Predictions of a model fitted to DFT for possibly hypothetical materials (not calculations).

Crystal & Symmetry & Method & WF [eV] \\
\hline
Pd$_{3}$Cu$_{2}$Al$_{4}$(107) slab & I4/mmm, tetragonal & ML-r²SCAN & 4.75 \\